Machine-learning estimates, not calculations

ordered Hf0.5Zr0.5O2 in Pc, cobalt–titanium complex (Co_{i}–Ti_{Hf}), ordered arrangement of the alloy atoms by surrogate DFT-HSE06 (remark: shallow levels aren't counted) -> transition level above valence band (+4/+3) 0.79 eV